Machine-learning estimates, not calculations

| Compound | Functional | Remark | W_sep [J/m²] |
|---|---|---|---|
| B2 SmRh(111)/hexagonal perovskite Ba5Ta4O15(0001) | ML-estimated r²SCAN+rVV10 | this method failed a lab check: work of separation | 1.67 |
| P21/c ZnAs2(100) on Fm-3m NaCl(100) | ML-estimated r²SCAN+rVV10 | - | 0.22 |
| cubic ScS(100)/orthorhombic Sb2Se3(100) | ML-estimated r²SCAN+rVV10 | this method failed a lab check: work of separation | 0.72 |
| face-centered cubic Pt(100)/L12 VRh3(110) | ML-estimated r²SCAN+rVV10 | - | 5.6 |
| AlB2-type ThNi2(10-10)/cubic LuNiSb(100) | ML-estimated r²SCAN+rVV10 | this method failed a lab check: work of separation | 3.08 |
| CuPd(110) coating on Ti-terminated Ti2SC(0001) | ML-estimated r²SCAN+rVV10 | this method has passed no lab check, and failed one on pairs that react | 4.65 |
| Fm-3m LaTe(100) on Fm-3m HoAs(100) | ML-estimated r²SCAN+rVV10 | - | 0.92 |
| Pm-3m ScPt3(110) on Pm-3m SrTl(100) | ML-estimated r²SCAN+rVV10 | - | 3.12 |
| hexagonal Mg(10-10)/hexagonal Nb3S4(10-10) | ML-estimated r²SCAN+rVV10 | - | 1.31 |
| tetragonal NdOBr(001)/tetragonal Sr2TiO4(001) | ML-estimated r²SCAN+rVV10 | - | 0.34 |
| hexagonal VP(10-10)/orthorhombic Y3TaO7(110) | ML-estimated r²SCAN+rVV10 | this method failed a lab check: work of separation | 1.23 |
| Ni(111) coating on AlF3(10−10) | ML-estimated r²SCAN+rVV10 | this method failed a lab check: a work of adhesion's change between two substrates | 0.75 |
| tetragonal CoPt(001)/tetragonal BaSrTi2O6(110) [perovskite (100)] | ML-estimated r²SCAN+rVV10 | this method failed a lab check: work of separation | 1.94 |
| hexagonal Zr5Al3C(10-11)/cubic CsF(110) | ML-estimated r²SCAN+rVV10 | this method failed a lab check: work of separation | 1 |
| Pt(001) coating on MoSi-terminated Mo3Si(001) | ML-estimated r²SCAN+rVV10 | this method has passed no lab check, and failed one on pairs that react | 4.91 |
| Tl(0001) on ZrO2(110) (polar orthorhombic hafnia structure) | ML-estimated r²SCAN+rVV10 | this method failed a lab check: a work of adhesion's change between two substrates | 0.64 |
| hexagonal Dy(10-11)/cubic TiN(100) | ML-estimated r²SCAN+rVV10 | - | 2.32 |
| tetragonal VNi3(101)/B1 LaBi(100) | ML-estimated r²SCAN+rVV10 | - | 2.5 |
| hexagonal Sr(10-10)/hexagonal YCu5(11-21) | ML-estimated r²SCAN+rVV10 | - | 1.68 |
| MgCu2-type HfMo2(110)/hexagonal Zn(0001) | ML-estimated r²SCAN+rVV10 | - | 3.32 |
| tetragonal NbRu(110)/tetragonal HgCdTe2(001) [zincblende (100)] | ML-estimated r²SCAN+rVV10 | this method failed a lab check: work of separation | 2.11 |
| hexagonal ScTe(10-13)/cubic Fe(100) | ML-estimated r²SCAN+rVV10 | - | 2.94 |
| orthorhombic Ba2PdF6(100)/orthorhombic RuAs2(101) | ML-estimated r²SCAN+rVV10 | - | 0.91 |
| face-centered cubic Th(100)/cubic LaSn3(111) | ML-estimated r²SCAN+rVV10 | - | 2.14 |